Crystal; Space group; Theory; Remark; Predicted E_gap [eV]
tetragonal CdZn₃C₄N₈; I-42m; ML-HSE06; -; 4.12
orthorhombic MgMnSnO₉As₂; Pnma; ML-HSE06; -; 2.68
orthorhombic PaBa₂RbO₅; Immm; ML-HSE06; -; 4.53
PdPa2S6; P21/c; ML-HSE06; -; 1.31
orthorhombic AgCoMnCaO₄; C222; ML-HSE06; -; 1.69
monoclinic Ni₁₁Mg₁₂GeSe₂₄; Pm; ML-HSEsol; -; 0.73
LuGaGe2Te2As4; P-1; ML-HSE06; -; 0.79
triclinic IAs₅O₂₈S₄; P-1; ML-HSE06; -; 3.04
LiAs3O8; P21/m; ML-HSE06; -; 3.11
tetragonal NbRuTmO; P4/nmm; ML-HSE06; 4f levels left out; 0.00
monoclinic VGaI₄; P2/m; ML-HSE06; -; 0.30
triclinic AuSiF₆; P-1; ML-HSE06; -; 3.21
trigonal AlIrBiO₆; P-31c; ML-HSE06; -; 0.66
rhombohedral Sc₂CuSbO₆; R3; ML-HSE06; -; 2.23
monoclinic ScYCa₂S₄; P2/m; ML-HSE06; -; 0.00
Ni3CoS8; C2/m; ML-HSE06; -; 0.00
Rb2Tc3Se6; C2/c; ML-HSE06; -; 1.54
monoclinic V₇LaO₁₉; Pm; ML-HSE06; -; 3.07
orthorhombic Sr₂GeSe₄; Ama2; ML-GW (G0W0@r2SCAN); -; 3.42
monoclinic RhLaTeO₆; C2; ML-HSE06; -; 3.58
tetragonal Sr₅As₂S₂; P-4m2; ML-G0W0 with spin-orbit coupling; -; 2.04
orthorhombic SrCs₂Br₄; Pnma; ML-HSE06; -; 5.53
cubic VSb; P2₁3; ML-HSE06; -; 0.05
rhombohedral Be₄Hg₁₂Se₁₅O; R3m; ML-HSE06; -; 0.57
rhombohedral HfNiBeS₄; R-3m; ML-HSE06; -; 1.25
rhombohedral Sc₄Ca₃O₉; R3; ML-GW (G0W0@HSE06); -; 6.62
hexagonal V₃Ba₅S₁₂F; P6₃/m; ML-HSE06; -; 2.54
orthorhombic AuSbS; Pca2₁; ML-DD-RSH-CAM with spin-orbit coupling; -; 0.77
monoclinic Si₆Pb₄Se₁₅; C2/c; ML-HSE06; -; 2.42
monoclinic CoY₂Cl₈; C2/m; ML-HSE06; -; 4.08
monoclinic Sn₈Pb₇PdTe₁₆; Cm; ML-HSEsol; -; 0.00
Fr5RbBi4Pd2Pt; C2/c; ML-HSE06; -; 0.93